Properties predicted by machine learning for possibly hypothetical materials:

[ML-r2SCAN+rVV10] CaCl₂ (100)/LiO (11-20) stack (remark: this method failed a lab check): work of separation per unit area = 0.86 J/m²
[ML-r2SCAN+rVV10] MnSe (100)/CaSe (100) stack (remark: this method failed a lab check): work of separation per unit area = 0.83 J/m²
[ML-r2SCAN+rVV10] P4/nmm TaMoN(001) on I4/mcm Co2B(110) (remark: this method failed a lab check): work of separation per unit area = 3.10 J/m²
[ML-r2SCAN+rVV10] AgGaTe₂ (101)/W₂C (010) stack (remark: this method failed a lab check): work of separation per unit area = 2.27 J/m²
[ML-r2SCAN+rVV10] AgScSe₂ (10-10)/Bi₂Te₂Se (0001) stack, coincidence cell 2 (remark: this method failed a lab check): work of separation per unit area = 0.25 J/m²
[ML-r2SCAN+rVV10] FePt (101)/Mn₂Au (001) stack (remark: this method failed a lab check): work of separation per unit area = 3.52 J/m²
[ML-r2SCAN+rVV10] C2/m Pt3Si(10-1) on Cmce Bi2TeO6(010) (remark: this method failed a lab check): work of separation per unit area = 2.02 J/m²
[ML-r2SCAN+rVV10] SrMg₂Bi₂ (0001)/AlF₃ (10-14) stack (remark: this method failed a lab check): work of separation per unit area = 0.74 J/m²